At the ML-r2SCAN+rVV10 level, amorphous Si69Fe20Sr11 oxynitride with 42% N (remark: a learned potential made the glass) shows a density of 3.32 g/cm³.